Machine-learning estimates, not calculations

An aluminum substitutional on titanium next to a silicon substitutional on oxygen (AlTi–SiO) in rutile (titanium dioxide) was studied in ML-HSE06 hybrid DFT, where its complex binding energy (positive = bound) for (Al<sub>Ti</sub>–Si<sub>O</sub>)′′ formed from Al<sub>Ti</sub>′ + Si<sub>O</sub>′ equals 0.15 eV.
Within surrogate HSE06 hybrid DFT, vanadium (V, which isn't a vacancy) on C's site next to interstitial C in 4H-SiC in P63mc is found to have a complex binding energy (positive = bound) for neutral pair from neutral constituents of 1.92 eV.
Arsenic on the gallium site next to a tin substitutional on gallium (AsGa–SnGa) in zinc-blende gallium arsenide in F-43m, No. 216 was studied in estimated HSE06 hybrid DFT, where its complex binding energy (positive = bound) for (As<sub>Ga</sub>–Sn<sub>Ga</sub>)<sup>•</sup> formed from As<sub>Ga</sub><sup>×</sup> + Sn<sub>Ga</sub><sup>•</sup> equals 0.11 eV.
Within ML-estimated HSE06 hybrid DFT, Mg on Al's site next to interstitial C in alpha-Al2O3 in R-3c is found to have a complex binding energy (positive = bound) for neutral pair from neutral constituents of 4.04 eV.
A carbon substitutional on oxygen next to a chlorine interstitial defect (C<sub>O</sub>–Cl<sub>i</sub>) in monoclinic gallium oxide was studied in estimated HSE06 hybrid DFT, where its complex binding energy (positive = bound) for (C<sub>O</sub>–Cl<sub>i</sub>)<sup>•</sup> formed from C<sub>O</sub><sup>×</sup> + Cl<sub>i</sub><sup>•</sup> equals 1.37 eV.
Within ML-predicted HSE06 hybrid DFT, a nitrogen substitutional on oxygen next to a sodium substitutional on silicon (NO–NaSi) in α-quartz silica in P3<sub>2</sub>21, No. 154 is found to have a complex binding energy (positive = bound) for E<sub>F</sub> = E<sub>v</sub> + E<sub>g</sub>/2 of 1.93 eV.
Within ML-estimated HSE06 hybrid DFT, a germanium substitutional on silicon next to a phosphorus substitutional on silicon (GeSi–PSi) in β-silicon nitride is found to have a complex binding energy (positive = bound) for (Ge<sub>Si</sub>–P<sub>Si</sub>)′′′ formed from Ge<sub>Si</sub>′′ + P<sub>Si</sub>′ of -0.2 eV.
Within ML-predicted HSE06 hybrid DFT, a platinum substitutional next to a titanium substitutional (PtSi–TiSi) in silicon-I is found to have a complex binding energy (positive = bound) for neutral pair from neutral constituents of 0.58 eV.